Machine-learning estimates, not calculations

When a vacancy of Zn next to interstitial Cu in ZnTe (F-43m) is calculated with ML-predicted DFT-HSE06 (remark: shallow levels aren't counted), the trap depth E_c − E_t (+/0) is 2.19 eV. We ran ML-estimated DFT-HSE06 on Fe_i–Zn_i in ZnO (zinc monoxide) (remark: shallow levels aren't counted) and found that its trap level E_t − E_v (4+/3+) is 0.64 eV. We ran surrogate DFT-HSE06 on N on Si's site next to interstitial Li in diamond cubic Si (Fd-3m) and found that its E_bind (energy released on pairing) for N_Si^{0} + Li_i^{+} → (N_Si–Li_i)^{+} is 0.31 eV. We ran ML-estimated DFT-HSE06 on Si on Hf's site next to interstitial Mn in monoclinic HfO2 (P21/c) (remark: shallow levels aren't counted) and found that its trap level E_t − E_v (−/2−) is 5.18 eV. When interstitial Sb diffusion in tetragonal HfSiO4 (hafnium(IV) silicate) (I41/amd) (zircon-type, 1+ charge state) is calculated with ML-estimated DFT-HSE06, the migration barrier is 0.62 eV. We ran ML-predicted DFT-HSE06 on Au_C–O_C in 3C-carborundum (F-43m) and found that its E_bind (energy released on pairing) for Au_C^{0} + O_C^{2+} → (Au_C–O_C)^{2+} is 0.88 eV. We ran ML-predicted DFT-HSE06 on Y_Ga–Ga_i in GaN (gallium mononitride) and found that its E_bind (energy released on pairing) for Y_Ga^{0} + Ga_i^{+} → (Y_Ga–Ga_i)^{+} is 0.36 eV. We ran estimated DFT-r2SCAN on interstitial Sc diffusion in AlN (aluminium nitride) (3+ charge state) and found that its migration barrier is 1.75 eV.